Machine-learning estimates, not calculations

Q: What does ML-predicted r2SCAN+rVV10 give for P63/mmc Ti2AlC(0001) on R-3m CdCN2(01-12) (remark: this method failed a lab check: work of separation)?
A: The work of interfacial separation is 3.52 J m⁻².

Q: What does ML-predicted r2SCAN+rVV10 give for C2/m HgCdO2(11-1) with an I4/m Zr5Te4(110) overlayer (remark: this method failed a lab check: work of separation)?
A: The work of interfacial separation is 1.75 J m⁻².

Task: estimate the ML-predicted r2SCAN+rVV10 result for Au(111) on Pd2Si(0001) (Fe2P structure) (remark: this method has passed no lab check, and failed one on pairs that react).
Answer: work of separation (WoS) 2.34 J m⁻²

Task: estimate the ML-predicted r2SCAN+rVV10 result for Pnma FeB(110) with a P2_1/c Co2Al9(001) overlayer.
Answer: work of interfacial separation 3.5 J m⁻²

Task: estimate the ML-predicted r2SCAN+rVV10 result for P21/c TaON(100) on R-3 ZnPtF6(01-12).
Answer: work of interfacial separation 1.41 J m⁻²

Task: estimate the ML-predicted r2SCAN+rVV10 result for Cmcm CaSO4(001) with an Im-3m V(110) overlayer (remark: this method failed a lab check: work of separation).
Answer: work of interfacial separation 0.72 J m⁻²

Task: estimate the ML-predicted r2SCAN+rVV10 result for P6_3/mmc InSe(0001) with a Cmcm La3TaO7(110) overlayer.
Answer: work of interfacial separation 0.33 J m⁻²

Task: estimate the ML-predicted r2SCAN+rVV10 result for P6_3/mmc Tc(0001) with a Pbcn W2C(101) overlayer.
Answer: work of interfacial separation 4.86 J m⁻²

Q: What does ML-predicted r2SCAN+rVV10 give for I-4 Cu2ZnSnS4(100) with a Cmcm Ta3N5(110) overlayer?
A: The work of interfacial separation is 0.86 J m⁻².

Task: estimate the ML-predicted r2SCAN+rVV10 result for Cmc2_1 Bi2SiO5(100) with an I4_1/a BaMoO4(001) overlayer.
Answer: work of interfacial separation 0.9 J m⁻²

Task: estimate the ML-predicted r2SCAN+rVV10 result for P4/mbm Mo3B2(201) with a Cmce Ga(111) overlayer.
Answer: work of interfacial separation 2.87 J m⁻²

Task: estimate the ML-predicted r2SCAN+rVV10 result for P4_2/mnm MgTa2O6(100) with a Fm-3m ZrC(100) overlayer (remark: this method failed a lab check: work of separation).
Answer: work of interfacial separation 0.76 J m⁻²

Q: What does ML-predicted r2SCAN+rVV10 give for P4/mmm Ba2Nb5O9(001) on I4/mcm Ir3Si(001)?
A: The work of interfacial separation is 2.28 J m⁻².

Task: estimate the ML-predicted r2SCAN+rVV10 result for P-31m Ta2N(0001) on Fm-3m HfO2(111) (remark: this method failed a lab check: work of separation).
Answer: work of interfacial separation 2.32 J m⁻²

Task: estimate the ML-predicted r2SCAN+rVV10 result for Fm-3m NdSe(100) with an Im-3m Ta(100) overlayer.
Answer: work of interfacial separation 2.01 J m⁻²

Q: What does ML-predicted r2SCAN+rVV10 give for Li(110) on TaN-ended TaN(11−21) (ε-TaN structure) (remark: this method has passed no lab check, and failed one on pairs that react)?
A: The work of separation (WoS) is 2.18 J m⁻².